Estimates, from a fitted model

Columns: ML-estimated C12 [GPa]; ML-estimated modulus of elasticity [GPa]; ML-estimated highest phonon frequency [cm⁻¹]
K3CoRu2ClO6, 48.4, 53, 790
NiAu4, 150, 105, 180
CsZnF3, 34.0, 58, 410
KCaF3 (Pm-3m), 22.1, 70, 370
Pd1.54Mn0.46Si, 130, 144, 350
CsErF4, 21.7, 49.4, 450
Pr4W2Se3I3N5, 39.6, 65, 800
BaFeO2, 83, 107, 590
LiBiSe2, 25.7, 52, 220
Fe2.952Mn0.04O4, 142, 167, 630
Cu2VFe (Fm-3m), 134, 164, 280
Be2V2PbO9, 56, 97, 1100
LuP2Ni2C, 119, 199, 730
CsTbTe2, 15.4, 42.4, 150
CsRbCl2, 7.9, 21.6, 130
Hf5Si0.3Ga2.7, 80, 179, 320
Mg0.68Fe0.32O, 102, 229, 510
Mo0.57Ti0.43, 139, 181, 310
Ca0.23Y0.06F2.77, 8.1, 14.5, 910
SrYbCo2SbP2, 55, 118, 370
BeP2, 48.1, 163, 660
CuBrF, 24.4, 32.5, 450
YNi2Ge2C, 108, 169, 600
BaCo, 11.9, 20.9, 260